These calculated values have been blurred a little, so none is exact

{"compound": "HfZrO4", "space_group": "Pc, monoclinic", "system": "Sr replacing Hf next to W replacing Hf (SrHf–WHf), ordered alloy", "method": "approximate HSE", "E_bind ((Sr_{Hf}-W_{Hf})[−3] formed from Sr_{Hf}[−2] + W_{Hf}[−1], positive = bound) [eV]": 0.01}
{"compound": "sinoite (Si2N2O)", "system": "Al replacing Si next to a missing O atom (AlSi–VO)", "method": "approximate HSE", "E_bind (neutral pair from neutral constituents, positive = bound) [eV]": 2.24}